Values estimated by a neural network for materials that may not exist.

Formula; Symmetry; Theory; Solar absorptance αs (opaque) [%]
cubic RuNiAs; F-43m; ML-r2SCAN meta-GGA; 41.8